These calculated values have been blurred a little, so none is exact

Calculations on Pd(i) in the 0 charge state in GaP (zinc-blende) with approximate HSE06 yield a long-range migration barrier (in all three dimensions) of 0.27 eV.
Calculations on a single Ge atom replacing Si in the first coordination shell of C on the Si sublattice in α-quartz SiO2 (P3221) with approximate HSE06 yield a charge-neutral pair binding energy of 0.22 eV.
With approximate HSE06, we obtain for the nearest-neighbour pair of a single O atom replacing N and substitutional Mg on the Al site in 2H-AlN a binding energy of the pair in charge state 0 of 1.13 eV.
With approximate r2SCAN, we obtain for mobile interstitial Sb carrying total charge +1 in ZnSe (F-43m) (zinc-blende) a hopping barrier for long-range diffusion (in all three dimensions) of 0.39 eV.
Calculations on the S-on-N substitution adjacent to the N vacancy in BN (F-43m) with approximate HSE06 (remark: S_N–v_N can rearrange into a lower defect; v_N can rearrange into a lower defect) yield a binding energy evaluated at the valence band's top of -1.49 eV.
With approximate HSE06, we obtain for Ta in place of one Hf atom beside Al at a Hf site in monoclinic HfO2 (P21/c) a transition level above valence band (+1/0) of 0.85 eV.
With approximate HSE06, we obtain for the first-neighbour pair formed by H at an interstitial site and F at an interstitial site in monoclinic ZrO2 (remark: F_i–H_i can rearrange into a lower defect; the host may rearrange around F_i(0); F_i can rearrange into a lower defect) a charge-neutral pair binding energy of 4.47 eV.
With approximate r2SCAN, we obtain for Te substituting Ge and migrating via a Ge vacancy carrying total charge -2 in Ge (diamond-cubic) an energy barrier for diffusion (excluding formation) (in all three dimensions) of 1.03 eV.
With approximate HSE06, we obtain for N migration by the vacancy mechanism in Si (Fd-3m) (diamond-cubic, on Si's site, paired with a vacancy of Si, charge 0, unpaired electrons: 1) (remark: The program warned of excitonic_instability at the lowest form or on the highest hop, so an electronic state may not be the lowest) a migration barrier (in all three dimensions) of 3.98 eV.
Calculations on In substituting Ga and migrating via a Ga vacancy in charge state -3 in GaSb (zinc-blende) with approximate r2SCAN yield an energy barrier for diffusion (excluding formation) (in all three dimensions) of 1.96 eV.
Calculations on Pt atom at an interstitial site, q = +2 in HfZrO4 (Pc) (ordered ferroelectric) with approximate r2SCAN yield a rate-limiting migration barrier (along [1 0 0]) of 2 eV.
With approximate HSE06, we obtain for the 1NN complex of Al on the Ga sublattice with N at a site normally held by O in InGaZnO4 (P2/m) (an ordered alloy) a neutral complex dissociation energy of -0.35 eV.
With approximate HSE06, we obtain for Ga on the In site next to interstitial O in bixbyite In2O3 a binding energy of the +2 complex of 0.9 eV.
Calculations on the F_O-V_Hf complex in hafnon, HfSiO4 with approximate HSE06 (remark: F_O–v_Hf(-5) has rearranged away from the named sites; the host may rearrange around F_O–v_Hf(-5); F_O–v_Hf(-5) may not be converged; the host may rearrange around F_O(-1); v_Hf(-4) may not be converged) yield a binding energy (positive if they attract) (Fermi level at the conduction band's bottom) of -0.39 eV.
With approximate HSE06, we obtain for N on the C sublattice as a nearest neighbour of an extra H atom between lattice sites in cubic diamond (C) a transition level above valence band (+1/0) of 0.83 eV.
With approximate HSE06, we obtain for Sb substituting for Ge beside Sb substituting for Ge in rutile GeO2 a pair binding energy at total charge +2 of -0.47 eV.
Calculations on W interstitial carrying total charge +2 in YF3 (orthorhombic, unpaired electrons: 2) with approximate r2SCAN yield a migration barrier (along [0 1 0]) of 1.81 eV.
With approximate HSE06, we obtain for the Ti_Ga-H_i complex in beta-Ga2O3 (C2/m) a binding energy of the +2 complex of -0.44 eV.
With approximate HSE06, we obtain for Ge on the Si sublattice immediately neighbouring substitutional Mg on the Si site in β-Si3N4 an energy released by the reaction Ge_Si(0) + Mg_Si(-1) → Ge_Si–Mg_Si(-1) of 0.44 eV.
With approximate HSE06, we obtain for one P atom in place of a host Si atom and an empty Si lattice site on neighbouring sites in 4H-SiC (remark: P_Si–v_Si can rearrange into a lower defect) a -2/-3 charge-state transition energy above the VBM of 2.1 eV.
Calculations on interstitial Ca carrying total charge +2 in Al2O3 (R-3c) (corundum) with approximate r2SCAN yield a kinetic barrier to long-range diffusion (in all three dimensions) of 3.31 eV.
With approximate r2SCAN, we obtain for F on interstitial sites in charge state -1 in TiO2 (I41/amd) (anatase) a kinetic barrier to long-range diffusion (in all three dimensions) of 0.28 eV.
Calculations on the Cd_Ga-F_i complex in wurtzite GaN with approximate HSE06 (remark: Cd_Ga–F_i can rearrange into a lower defect; F_i can rearrange into a lower defect) yield an equilibrium binding energy at mid-gap of -0.53 eV.
Calculations on substitutional Cl on the O sublattice diffusing with a O vacancy [+3] in SnO2 (P42/mnm) (rutile) with approximate r2SCAN yield a diffusion barrier (in all three dimensions) of 2.04 eV.
With approximate HSE06, we obtain for F on Te's site next to a vacancy of Cd in cubic CdTe a binding energy (positive if they attract) (between neutral defects) of 1.65 eV.
With approximate r2SCAN, we obtain for Ag in interstitial configuration in charge state +2 in LiTaO3 (rhombohedral, unpaired electrons: 1) a migration barrier (within the (0 0 1) plane) of 1.53 eV.
Calculations on the Be_In-Be_In pair in zinc-blende InP with approximate HSE06 (remark: the host may rearrange around Be_In–Be_In(0)) yield a binding energy for Be_In(-1) + Be_In(-1) + 2 h⁺ → Be_In–Be_In(0) of 0.47 eV.
With approximate HSE06, we obtain for the nearest-neighbour configuration of Y at a site normally held by Ca and one O atom in place of a host F atom in fluorite CaF2 (remark: the host may rearrange around O_F–Y_Ca(+2)) a transition level below conduction band (+2/+1) of 8.12 eV.
With approximate r2SCAN, we obtain for interstitially diffusing N [-1] in LaAlO3 (R-3c) (rhombohedral) an activation energy for migration (in all three dimensions) of 1.08 eV.
Calculations on Na in interstitial configuration [+1] in La2O3 (hexagonal) with approximate r2SCAN yield a migration enthalpy (within the (0 0 1) plane) of 1.48 eV.
With approximate HSE06, we obtain for B on Ga's site next to Se on As's site in zinc-blende GaAs a binding energy at E_F = mid-gap of -0.23 eV.
Calculations on Ti on Mo's site next to a vacancy of Mo in 2H-MoS2 (P63/mmc) with approximate HSE06 yield a E_B (neutral) of 0.45 eV.